Rough figures, taken from calculations and perturbed at random.

Here the conduction band step from GaAs to AlAs for the AlAs/GaAs(001) interface is given by approximate r2SCAN as about 0.35 eV.
Question: For a cubic CaF₂ (111)/tetragonal NdSF (001) heterostructure (remark: 4f levels left out), what is the conduction band step from the substrate to the film in approximate r2SCAN+rVV10 with HSE06 band edges? Answer: about 3.42 eV.
The approximate r2SCAN value of the vacancy formation energy (Evf) for V_Pt-mediated Al_Pt diffusion in fcc platinum (Fm3̄m) is 0.89 eV.
With approximate r2SCAN, the energy barrier for migration within the (0 0 1) plane for Sb interstitial migration in hexagonal boron nitride (P6₃/mmc, 1+ charge state, unpaired electrons: 2) is about 0.35 eV.
The approximate r2SCAN number for the E(-3/-5) - E_VBM of the V_O–Ta_Hf complex in HfZrO₄ (hafnium zirconate) (Pc, ordered alloy phase) (remark: some electrons of Ta_Hf–v_O(-5) may be the host's own; Ta_Hf–v_O(-5) may not be converged) is about 4.7 eV.
Going by approximate r2SCAN with HSE06 band edges, the Schottky barrier height for holes for Rh3Te2 on 6H-SiC(0001) (remark: this method failed its lab check) should be about 0.97 eV.
